BiTa$_{2}$Ba$_{2}$O$_{7}$F$_{3}$ (#2), substitutional Cl impurity at the O site ($\mathrm{Cl_{O}}$) by ML-DFT-HSE06 (remark: further charges may be stable) → (+/0) donor level above the valence band 3.94 eV
As$_{2}$Te$_{2}$S (#166), interstitial Te ($\mathrm{Te_{i}}$) by ML-DFT-HSE06 (remark: further charges may be stable) → (+/0) donor level above the valence band 0.64 eV
MgV2O6 (Pbcn), F on O's site by ML-r²SCAN with HSE06 band edges (remark: further charges may be stable) → (+/0) donor level above the valence band 2.49 eV
pyrite-type MgO$_{2}$, substitutional N impurity at the O site ($\mathrm{N_{O}}$) by ML-DFT-HSE06 (remark: further charges may be stable) → (+/0) donor level above the valence band 1.42 eV
MgB$_{2}$S$_{4}$ (#166), substitutional Ru impurity at the Mg site ($\mathrm{Ru_{Mg}}$) by ML-DD-RSH-CAM (remark: further charges may be stable) → (+/0) donor level above the valence band 1.49 eV
Zn$_{2}$BaO$_{3}$ (#71), substitutional Cl impurity at the O site ($\mathrm{Cl_{O}}$) by ML-DFT-HSE06 (remark: further charges may be stable) → (+/0) donor level above the valence band 3.17 eV
CdCu$_{2}$SiTe$_{2}$Se$_{2}$ (#42), substitutional In impurity at the Cd site ($\mathrm{In_{Cd}}$) by ML-r²SCAN+rVV10 with HSE06 band edges (remark: further charges may be stable) → (+/0) donor level above the valence band 0.99 eV
MoBeO$_{4}$ (#223), O-site vacancy ($\mathrm{V_{O}}$) by ML-DD-RSH-CAM (remark: further charges may be stable) → (+/0) donor level above the valence band 5.50 eV
AlLaMnO$_{4}$ (#63), substitutional Ti impurity at the Al site ($\mathrm{Ti_{Al}}$) by ML-DFT-HSE06 (remark: further charges may be stable) → (+/0) donor level above the valence band 2.73 eV
ordered Sn$_{0.5}$Si$_{0.5}$O$_{2}$ (#152), interstitial O ($\mathrm{O_{i}}$) by ML-r²SCAN with HSE06 band edges (remark: further charges may be stable) → (+/0) donor level above the valence band 1.49 eV
GaCuSr$_{2}$O$_{3}$S (#129), substitutional F impurity at the O site ($\mathrm{F_{O}}$) by ML-r²SCAN with HSE06 band edges (remark: further charges may be stable) → (+/0) donor level above the valence band 2.05 eV
Hf$_{2}$N$_{2}$Se (#194), substitutional Nb impurity at the Hf site ($\mathrm{Nb_{Hf}}$) by ML-DFT-HSE06 (remark: further charges may be stable) → (+/0) donor level above the valence band 1.38 eV
C$_{7}$H$_{14}$N$_{2}$O$_{4}$ (#2), substitutional Ga impurity at the O site ($\mathrm{Ga_{O}}$) by ML-r²SCAN+rVV10 with HSE06 band edges (remark: further charges may be stable) → (+/0) donor level above the valence band 2.75 eV
CuSbSe$_{2}$ (#62), substitutional Cr impurity at the Cu site ($\mathrm{Cr_{Cu}}$) by ML-r²SCAN+rVV10 with HSE06 band edges (remark: further charges may be stable) → (+/0) donor level above the valence band 0.67 eV
Zn$_{7}$Hg$_{5}$S$_{12}$ (#5), S-on-Zn antisite defect ($\mathrm{S_{Zn}}$) by ML-DFT-HSE06 (remark: further charges may be stable) → (+/0) donor level above the valence band 0.70 eV
PdSrClF (#65), F-site vacancy ($\mathrm{V_{F}}$) by ML-DFT-HSE06 (remark: further charges may be stable) → (+/0) donor level above the valence band 0.80 eV